Surrogate-model predictions

Compound  Theory  Remark  Work of separation [J/m²]
Fm-3m ZrN(100) on R-3m AgScO2(0001)  ML-predicted r2SCAN+rVV10  this method failed a lab check: work of separation  1.5
Fddd Ag2SO4(001) on Pnna BiTaO4(010)  ML-predicted r2SCAN+rVV10  -  0.4
hexagonal Co(0001) deposited on YPd$_{3}$(100)  ML-predicted r2SCAN+rVV10  -  3.2
HoTl(100) deposited on NbC(100)  ML-predicted r2SCAN+rVV10  -  2.6
P63/mmc Zn(10-10) on Pm-3m NbRh3(111)  ML-predicted r2SCAN+rVV10  -  4.1
TaTe$_{4}$(100) deposited on V$_{3}$Ge(110)  ML-predicted r2SCAN+rVV10  -  2.8
V$_{2}$AlC(0001) deposited on NdMg$_{2}$(111)  ML-predicted r2SCAN+rVV10  -  3
VRh$_{3}$(110) deposited on Ir$_{3}$Si(101)  ML-predicted r2SCAN+rVV10  -  5
BaB$_{2}$Se$_{6}$(001) deposited on GaAs(110)  ML-predicted r2SCAN+rVV10  -  0.3
V(111) deposited on Ho(10$\bar{1}$0)  ML-predicted r2SCAN+rVV10  -  3.3
Cd(0001) deposited on tetragonal YSi$_{2}$(101)  ML-predicted r2SCAN+rVV10  -  1.2
tetragonal MoO$_{2}$(100) deposited on SrSi$_{6}$N$_{8}$(100)  ML-predicted r2SCAN+rVV10  this method failed a lab check: work of separation  2.8
Fd-3m PrMg2(110) on Cmcm DyCl3(001)  ML-predicted r2SCAN+rVV10  this method failed a lab check: work of separation  1.2
NiCl$_{2}$(0001) deposited on LaOS(201)  ML-predicted r2SCAN+rVV10  -  0.3
Pnnm FeP2(101) on Pm-3m SrTiO3(100)  ML-predicted r2SCAN+rVV10  -  1.8
LaAsTe(001) deposited on rhombohedral CuAlO$_{2}$(01$\bar{1}$2)  ML-predicted r2SCAN+rVV10  -  0.7
P-6m2 MoP(10-10) on P4mm BaTiO3(100)  ML-predicted r2SCAN+rVV10  this method failed a lab check: work of separation  1.2
Bi$_{2}$Ru$_{2}$O$_{7}$(110) deposited on NaAlF$_{4}$(010)  ML-predicted r2SCAN+rVV10  this method failed a lab check: work of separation  0.9
Pt(111) deposited on Cu$_{2}$WS$_{4}$(001)  ML-predicted r2SCAN+rVV10  this method failed a lab check: work of separation  1.3
P4/mcc NbTe4(100) on P212121 KAs(001)  ML-predicted r2SCAN+rVV10  this method failed a lab check: work of separation  0.6
ZrN(100) deposited on Ho$_{2}$O$_{3}$(100)  ML-predicted r2SCAN+rVV10  this method failed a lab check: work of separation  1.5
YB$_{12}$(111) deposited on MgB$_{9}$N(0001)  ML-predicted r2SCAN+rVV10  this method failed a lab check: work of separation  5.7
ThCl$_{4}$(100) deposited on LaTaO$_{4}$(001)  ML-predicted r2SCAN+rVV10  -  0.3
Fm-3m LaTe(100) on C2/m NbAs2(10-1)  ML-predicted r2SCAN+rVV10  -  1.6
Ni(100) deposited on Si(100)  ML-predicted r2SCAN+rVV10  this method failed a lab check: work of separation  3.8
ScSi(111) deposited on TiTe$_{2}$(0001)  ML-predicted r2SCAN+rVV10  -  0.8
Ru(0001) deposited on PbS(100)  ML-predicted r2SCAN+rVV10  this method failed a lab check: work of separation  2.1
NdHg(110) deposited on Bi$_{2}$O$_{2}$Se(103)  ML-predicted r2SCAN+rVV10  this method failed a lab check: work of separation  2.2
Sr$_{2}$TiO$_{4}$(001) deposited on ThCl$_{4}$(001)  ML-predicted r2SCAN+rVV10  -  0.9
Ti$_{3}$AlN(110) deposited on NbSi$_{2}$(10$\bar{1}$0)  ML-predicted r2SCAN+rVV10  -  4.3
Pb(001) on Si-ended Ti3SiC2(0001) (312 MAX structure)  ML-predicted r2SCAN+rVV10  this method has passed no lab check, and failed one on pairs that react  1.1
AgSbF$_{6}$(100) deposited on PbBr$_{2}$(100)  ML-predicted r2SCAN+rVV10  -  0.3